A fitted model's guesses for known or invented materials.

We ran ML-r2SCAN meta-GGA on the (100) surface of LaGe3 in Pnma and found that its surface energy is 0.7 J/m². We ran ML-r2SCAN meta-GGA on the (001) facet of Fe2Sn3 in P-4c2 and found that its surface energy is 0.7 J/m².